Estimated by a model fitted to DFT

Task: estimate the ML-predicted r²SCAN+rVV10 result for hexagonal Y5Ge3(10-10) on monoclinic CuAl(11-2).
Answer: interfacial work of separation 2.84 J m⁻²

Q: What does ML-predicted r²SCAN+rVV10 give for tetragonal MnPd(101) on cubic BAs(110) (remark: this method failed a lab check: work of separation)?
A: The interfacial work of separation is 2.11 J m⁻².

Task: estimate the ML-predicted r²SCAN+rVV10 result for the Cd(0001)/MnP-structured NiGe(011) interface (remark: this method has passed no lab check, and failed one on pairs that react).
Answer: interfacial work of separation 1.41 J m⁻²

Task: estimate the ML-predicted r²SCAN+rVV10 result for tetragonal Hf3Ge(100) on hexagonal Re(10-11).
Answer: interfacial work of separation 4.7 J m⁻²

Q: What does ML-predicted r²SCAN+rVV10 give for the Sb(0001)/anti-anatase-structured Mo2N(101) interface (remark: this method has passed no lab check, and failed one on pairs that react)?
A: The interfacial work of separation is 1.49 J m⁻².

Task: estimate the ML-predicted r²SCAN+rVV10 result for olivine-type Ca2GeO4(010) on tetragonal CuAlS2(101).
Answer: interfacial work of separation 1.71 J m⁻²

Q: What does ML-predicted r²SCAN+rVV10 give for P6/mmm TaB2(10-11) on I41/amd Sn(101)?
A: The interfacial work of separation is 1.6 J m⁻².

Q: What does ML-predicted r²SCAN+rVV10 give for orthorhombic Fe3C(110) on hexagonal Re(10-10)?
A: The interfacial work of separation is 5.3 J m⁻².

Task: estimate the ML-predicted r²SCAN+rVV10 result for hexagonal Hf(10-11) on tetragonal CuInSe2(103) (remark: this method failed a lab check: work of separation).
Answer: interfacial work of separation 2.75 J m⁻²

Q: What does ML-predicted r²SCAN+rVV10 give for I4/mmm BaO2(001) on P4/nmm SnO(001)?
A: The interfacial work of separation is 0.37 J m⁻².

Task: estimate the ML-predicted r²SCAN+rVV10 result for rhombohedral YOF(0001) on rhombohedral InF3(0001).
Answer: interfacial work of separation 0.61 J m⁻²

Q: What does ML-predicted r²SCAN+rVV10 give for cubic TiRu(111) on bcc Mo(100)?
A: The interfacial work of separation is 4.97 J m⁻².

Q: What does ML-predicted r²SCAN+rVV10 give for cubic Tl2PtCl6(100) on cubic SrS(100)?
A: The interfacial work of separation is 0.32 J m⁻².

Task: estimate the ML-predicted r²SCAN+rVV10 result for hexagonal BeO(0001)A on monoclinic ZnSiO3(100).
Answer: interfacial work of separation 1.79 J m⁻²

Task: estimate the ML-predicted r²SCAN+rVV10 result for orthorhombic Ti6Ge5(010) on α-Ti3AlC2(0001).
Answer: interfacial work of separation 3.96 J m⁻²

Task: estimate the ML-predicted r²SCAN+rVV10 result for orthorhombic SrH2(100) on orthorhombic CuSbS2(100).
Answer: interfacial work of separation 1.02 J m⁻²

Task: estimate the ML-predicted r²SCAN+rVV10 result for A15 Nb3Au(110) on bcc Cs(110).
Answer: interfacial work of separation 0.99 J m⁻²

Q: What does ML-predicted r²SCAN+rVV10 give for orthorhombic Ru2Si(010) on hexagonal Re(10-11)?
A: The interfacial work of separation is 5.38 J m⁻².

Q: What does ML-predicted r²SCAN+rVV10 give for P-3m1 Pd3P2S8(0001) on Fd-3m C(111)?
A: The interfacial work of separation is 0.93 J m⁻².

Q: What does ML-predicted r²SCAN+rVV10 give for hexagonal SrIn2P2(0001) on orthorhombic V2MoO8(010)?
A: The interfacial work of separation is 1.8 J m⁻².

Task: estimate the ML-predicted r²SCAN+rVV10 result for rhombohedral KLaS2(10-14) on PbFCl-type CaHBr(001).
Answer: interfacial work of separation 0.23 J m⁻²

Task: estimate the ML-predicted r²SCAN+rVV10 result for the Pt(001)/FeSi-structured RhSi(001) interface (remark: this method has passed no lab check, and failed one on pairs that react).
Answer: interfacial work of separation 3.75 J m⁻²

Task: estimate the ML-predicted r²SCAN+rVV10 result for monoclinic Nb2Se3(10-1) on fcc Pd(100).
Answer: interfacial work of separation 1.82 J m⁻²

Task: estimate the ML-predicted r²SCAN+rVV10 result for Cmc21 MoP2(010) on Ibam Ba2ZnAs2(110) (remark: this method failed a lab check: work of separation).
Answer: interfacial work of separation 0.83 J m⁻²